Estimates, from a fitted model

Columns: ML-estimated elastic constant c44 [gigapascals]; ML-estimated thermal conductivity [W m⁻¹ K⁻¹]
Hg3Yb 27.2 24.6
BTe2 12.2 4.50
Al0.4Fe0.6 93 17.6
AsBa6RhS9Se 21.8 0.75
Na3Tl2Br9 6.2 0.444
B12Mg17 34.6 68
ZrSeO5 40.3 4.53
BCr6Se12Tl3 28.2 1.11
Ir2.9492Pd0.8179Pt0.0909Be0.142 174 65
Be2GeS10Y4 39.1 1.70
Al0.6Ge0.4 (#217) 32.8 10.0
V3Bi 49.2 5.4
Sn0.6Si0.4S 21.4 1.29
Cs5F15NiTi2 13.1 1.03
CGe2W2Y 74 11.6
DySi0.4175Ge1.2525 51 11.4
Cr0.49Pt0.51 168 43.4
Br3NaNi 5.6 1.13
Co2Eu4O9 60 4.04
Sb7S3 31.2 1.17
La0.02Te1.98Ir0.97 46.3 8.1
BaCoNi 6.9 7.2
AlNiSb6 33.4 14.8
Fe2.925Ca0.081Mg0.0138Ni0.0552Al1.9Si3O12 93 4.31
WO 96 25.3
CeNdO8P2 (#141) 58 3.54
F2 1.66 2.33
C3P6Pd20 36.7 15.0
Ni0.71Mn0.29 (#225) 119 53
Ni0.88Mg0.12O 104 13.0
Ta0.96Pd0.04 77 29.1
F9OScZn4 35.8 2.02